Machine-learning estimates, not calculations

β-Ga2O3 in C2/m, interstitial Cr next to interstitial Li by estimated HSE06 → binding energy at E_F = the host's own trapped hole's level -0.89 eV
4H-SiC, first-neighbour pair formed by one Ge atom in place of a host Si atom and Te substituting for C by estimated HSE06 → binding energy associated with Ge_Si(0) + Te_C(+2) → Ge_Si–Te_C(+2) -0.08 eV
hafnon (HfSiO4), La on Si's site next to Nb on Si's site by ML-predicted HSE06 → binding energy when E_F lies at mid-gap 0.52 eV
θ-Al2O3, complex of Sn on the Al site and a Zr atom occupying an Al site by ML-HSE06 → association energy for Sn_Al(+1) + Zr_Al(+1) → Sn_Al–Zr_Al(+2) -0.49 eV
hexagonal GaN, interstitial Co next to interstitial Ga by surrogate HSE06 → defect-pair binding energy for Co_i(+2) + Ga_i(+3) → Co_i–Ga_i(+5) -1.94 eV
monoclinic ZrO2, F on O's site next to Fe on Zr's site by estimated HSE06 → pair binding energy for a Fermi level at the conduction band's bottom 0.61 eV
rock-salt MgO, Cd_Mg-P_Mg pair by ML-HSE06 → binding energy (positive if they attract) (Cd_Mg(-1) + P_Mg(-2) → Cd_Mg–P_Mg(-3)) 1.05 eV
zinc-blende SiGe, P on Si's site next to interstitial Cu, an ordered alloy by ML-predicted HSE06 → binding energy (positive if they attract) (P_Si(+1) + Cu_i(-1) → P_Si–Cu_i(0)) 0.61 eV
polar orthorhombic HfO2, Cu_i defect immediately neighbouring Ta on the Hf sublattice by ML-estimated HSE06 → binding energy (positive if they attract) (Ta_Hf(+1) + Cu_i(+3) → Ta_Hf–Cu_i(+4)) -0.16 eV
quartz-type GeO2, single H interstitial and the Sn_Ge substitutional defect side by side by ML-estimated HSE06 → binding energy (positive if they attract) (between neutral defects) 0.33 eV
2H-MoS2 in P63/mmc, nearest-neighbour pair of the Re_Mo substitutional defect and the Na-on-Mo substitution by estimated HSE06 → pair binding energy (Na_Mo(-3) + Re_Mo(+1) → Na_Mo–Re_Mo(-2)) 1.34 eV
bixbyite In2O3, nearest-neighbour pair of a single Be interstitial and La at a site normally held by In by ML-predicted HSE06 → complex binding energy, La_In(0) + Be_i(+2) → La_In–Be_i(+2) 0.18 eV
beta-Si3N4 in P63/m, Sn at a Si site paired with a V_Si vacancy by ML-predicted HSE06 → binding energy (positive if they attract) (Fermi level at mid-gap) 0.75 eV
α-quartz SiO2 in P3221, N interstitial and Cd at a site normally held by Si on neighbouring sites by estimated HSE06 → binding energy for Cd_Si(-2) + N_i(0) → Cd_Si–N_i(-2) 0.34 eV
hexagonal La2O3, Sn substituting for La and the C_La substitutional defect on neighbouring sites by ML-HSE06 → binding energy (positive if they attract) (C_La(+1) + Sn_La(+1) → C_La–Sn_La(+2)) 0.69 eV
anatase TiO2, carbon atom occupying a titanium site next to substitutional strontium on the titanium sublattice by ML-predicted HSE06 → neutral binding energy 1.54 eV
diamond cubic Si, extra, interstitial Cl atom paired with a Li atom at an interstitial site by estimated HSE06 → binding energy with the Fermi level at mid-gap -0.04 eV
wurtzite ZnO in P63mc, substitutional lanthanum on the zinc site paired with vanadium in an interstitial position by surrogate HSE06 → binding energy (positive if they attract) (La_Zn(+1) + vanadium_i(+2) → La_Zn–vanadium_i(+3)) -0.91 eV
wurtzite AlN in P63mc, complex of the Sc-on-Al substitution and the Sr-on-Al substitution at nearest-neighbour separation by ML-estimated HSE06 → Fermi-level-dependent binding energy at the valence band's top -0.02 eV
diamond-cubic Ge, substitutional N adjacent to substitutional vanadium by estimated DFT-HSE06 → binding energy (positive if they attract) (N_Ge(-1) + vanadium_Ge(+1) → N_Ge–vanadium_Ge(0)) 1.54 eV
bulk hexagonal BN, extra, interstitial F atom beside C substituting for B by ML-HSE06 → binding energy for C_B(+1) + F_i(-1) → C_B–F_i(0) 1.81 eV